Machine-learning estimates, not calculations

At the ML-predicted r²SCAN+rVV10 level, a PdAs2(110) [Pa-3]/V3Si(110) [Pm-3n] stack shows an ideal work of separation (W_sep) of 4.36 J/m2.
According to ML-predicted r²SCAN+rVV10, a WSi2(001) [I4/mmm]/SrMg2N2(0001) [P-3m1] stack (remark: this method failed a lab check: work of separation) has an ideal work of separation (W_sep) of 2.13 J/m2.
According to ML-predicted r²SCAN+rVV10, Pb(001) on VN(001) (rock salt structure) (remark: this method has passed no lab check, and failed one on pairs that react) has a separation work of 0.82 J/m2.
According to ML-predicted r²SCAN+rVV10, a TaGe2(0001) [P6222]/ZrSiS(001) [P4/nmm] stack has an ideal work of separation (W_sep) of 1.05 J/m2.